* FrLi2P (P-4): ML-r2SCAN+rVV10 shifted to the HSE06 gap onset of direct absorption at 10 per μm 2.48 eV
* rhombohedral Ta3PaP6O24 (R3): ML-r2SCAN+U shifted to the HSE06 gap onset of direct absorption at 10 per μm 2.31 eV
* tetragonal copper magnesium tin selenide (Cu2MgSnSe4) (I-4): ML-r2SCAN shifted to the HSE06 gap onset of direct absorption at 10 per μm 1.78 eV
* monoclinic Cd12Po4Te2Se3S3 (Pc): ML-r2SCAN+rVV10 shifted to the HSE06 gap onset of direct absorption at 10 per μm 2.50 eV
* trigonal K2Si2O7Ba2 (P321): ML-r2SCAN shifted to the HSE06 gap onset of direct absorption at 10 per μm 7.30 eV
* orthorhombic BeTl3I5 (P212121): ML-r2SCAN shifted to the HSE06 gap+SOC onset of direct absorption at 10 per μm 3.47 eV
* monoclinic Ag2Tl10Sc5Cs3Cl30 (C2/c): ML-r2SCAN+rVV10 shifted to the HSE06 gap onset of direct absorption at 10 per μm 4.83 eV
* orthorhombic rubidium ditungstate (Rb2W2O7) (Ama2): ML-r2SCAN shifted to the HSE06 gap onset of direct absorption at 10 per μm 4.73 eV